At the ML-r²SCAN+rVV10 level, a (201)-oriented surface of Pd7Bi2 (#136) shows a surface energy of 1.42 J/m2. According to an ML model of a dielectric-dependent hybrid + SOC, the La0.5Bi0.5Al0.5Lu0.5O3–SrHf0.5Ti0.5O3 heterointerface grown on KTaO3(001) (remark: this method failed a lab check) has a band offset VBM(La0.5Bi0.5Al0.5Lu0.5O3) − VBM(SrHf0.5Ti0.5O3) of 0.96 eV. According to ML-r²SCAN+D4, a (001)-oriented surface of P4O7Te (#2) has a surface energy of 0.10 J/m2. At the ML-HSE06 + SOC level, the InAs0.9375Sb0.0625–In0.75Al0.25As0.5P0.5 heterointerface grown on In0.4375Ga0.5625Sb(001) (remark: this method failed a lab check) shows a band offset CBM(In0.75Al0.25As0.5P0.5) − CBM(InAs0.9375Sb0.0625) of 0.51 eV. At the ML-r²SCAN+D4 level, La2GdTi4ClO12 (#2) shows a bulk modulus B0 of 123 GPa. According to ML-r²SCAN+rVV10, amorphous Te0.88Sn0.12 (remark: a learned potential made the glass) has a per-atom formation energy of 0.06 eV atom⁻¹. At the ML-DFT-HSE06 level, AgTiO(AsO4) (#62) (remark: without LO-TO splitting) shows an ω_max(Γ) of 982 1/cm. At the ML-DFT-r2SCAN level, a (100)-oriented surface of TlHCl2 (#140) shows an ionization potential (IP) of 6.84 eV.